MgRh2S4 (space group #227), at a temperature of 300 K | ML-r2SCAN | median phonon group velocity (heat-carrying modes) 3.00 km s⁻¹
scheelite-type europium vanadate, at a temperature of 300 K | ML-r2SCAN | median phonon group velocity (heat-carrying modes) 2.88 km s⁻¹
C5H11MnNO6 (space group #9), at a temperature of 300 K | ML-r2SCAN+U | median phonon group velocity (heat-carrying modes) 2.29 km s⁻¹
Al2Ge2O9SiSn (space group #2), at a temperature of 300 K | ML-r2SCAN | median phonon group velocity (heat-carrying modes) 3.03 km s⁻¹
Nb8O24SnSr3 (space group #5), at a temperature of 300 K | ML-r2SCAN | median phonon group velocity (heat-carrying modes) 2.42 km s⁻¹
HfN4TiZn2 (space group #156), at a temperature of 300 K | ML-r2SCAN | median phonon group velocity (heat-carrying modes) 3.28 km s⁻¹
CaF6Pb2 (space group #156), at a temperature of 300 K | ML-r2SCAN | median phonon group velocity (heat-carrying modes) 1.76 km s⁻¹
CoF6H6KO2 (space group #205), at a temperature of 300 K | ML-r2SCAN | median phonon group velocity (heat-carrying modes) 2.11 km s⁻¹
Al2In2S2SiSn (space group #187), at a temperature of 300 K | ML-r2SCAN | median phonon group velocity (heat-carrying modes) 2.10 km s⁻¹
AlFeNiO4 (space group #74), at a temperature of 300 K | ML-r2SCAN+U | median phonon group velocity (heat-carrying modes) 4.37 km s⁻¹
AlLiO4Si (space group #82), at a temperature of 300 K | ML-r2SCAN | median phonon group velocity (heat-carrying modes) 4.27 km s⁻¹
CoMg6S3Se7V2 (space group #57), at a temperature of 300 K | ML-r2SCAN | median phonon group velocity (heat-carrying modes) 2.71 km s⁻¹
Cr4MgMnTe8 (space group #216), at a temperature of 300 K | ML-r2SCAN+rVV10 | median phonon group velocity (heat-carrying modes) 1.89 km s⁻¹
S5Ta2 (space group #8), at a temperature of 300 K | ML-r2SCAN | median phonon group velocity (heat-carrying modes) 2.40 km s⁻¹
HfNiNp4O13 (space group #139), at a temperature of 300 K | ML-r2SCAN+rVV10 | median phonon group velocity (heat-carrying modes) 2.63 km s⁻¹
AsHf2InPd2 (space group #122), at a temperature of 300 K | ML-r2SCAN | median phonon group velocity (heat-carrying modes) 2.23 km s⁻¹
Cu2HgSiTe4 (space group #2), at a temperature of 300 K | ML-r2SCAN | median phonon group velocity (heat-carrying modes) 1.62 km s⁻¹
MgSi2Se5 (space group Pbcn), at 300 K | ML-r2SCAN | median phonon group velocity (heat-carrying modes) 1.83 km s⁻¹
BO3Pm (space group #2), at a temperature of 300 K | ML-r2SCAN | median phonon group velocity (heat-carrying modes) 2.83 km s⁻¹
CaCuLaMgO6 (space group #4), at a temperature of 300 K | ML-r2SCAN | median phonon group velocity (heat-carrying modes) 3.38 km s⁻¹
MgO4Te (space group #60), at a temperature of 300 K | ML-r2SCAN | median phonon group velocity (heat-carrying modes) 3.32 km s⁻¹
Fe12K5Mo9O51Pu (space group #31), at a temperature of 300 K | ML-r2SCAN | median phonon group velocity (heat-carrying modes) 2.12 km s⁻¹
CrCuO6Ru (space group #102), at a temperature of 300 K | ML-r2SCAN | median phonon group velocity (heat-carrying modes) 3.70 km s⁻¹
Ca5OSe4 (space group #71), at a temperature of 300 K | ML-r2SCAN+rVV10 | median phonon group velocity (heat-carrying modes) 2.66 km s⁻¹
ordered Ga0.2Al0.8As (space group #148), at a temperature of 300 K | ML-r2SCAN+rVV10 | median phonon group velocity (heat-carrying modes) 2.79 km s⁻¹
CsLuCdTe3 (space group Cmcm), at 300 K | ML-r2SCAN+rVV10 | median phonon group velocity (heat-carrying modes) 1.29 km s⁻¹
AlCu2InTe4 (space group #82), at a temperature of 300 K | ML-r2SCAN+rVV10 | median phonon group velocity (heat-carrying modes) 1.95 km s⁻¹
As3Ca2Cd2 (space group #12), at a temperature of 300 K | ML-r2SCAN+rVV10 | median phonon group velocity (heat-carrying modes) 2.22 km s⁻¹
Ba3H3IrN3 (space group #15), at a temperature of 300 K | ML-r2SCAN | median phonon group velocity (heat-carrying modes) 1.77 km s⁻¹
Ba4KSb3O12 (space group Im-3m), at 300 K | ML-r2SCAN | median phonon group velocity (heat-carrying modes) 2.46 km s⁻¹
Fr3Y2Br9 (space group R-3c), at 300 K | ML-r2SCAN+rVV10 | median phonon group velocity (heat-carrying modes) 1.139 km s⁻¹
Cd2FeGaO5 (space group #62), at a temperature of 300 K | ML-r2SCAN+U | median phonon group velocity (heat-carrying modes) 2.64 km s⁻¹